Estimates from a network trained on simulations for materials that may not exist (not simulated directly):

When O in Cu at 800 K is calculated with ML-r2SCAN, the grain boundary segregation free energy is -0.80 eV. When Be solute in Pd at 750 K is calculated with ML-r2SCAN, the grain boundary segregation free energy is -0.52 eV. We ran ML-r2SCAN on C solute in Rh at 600 K and found that its grain boundary segregation free energy is -0.75 eV. We ran ML-r2SCAN on Sn solute in W at 450 K and found that its grain boundary segregation free energy is -1.55 eV.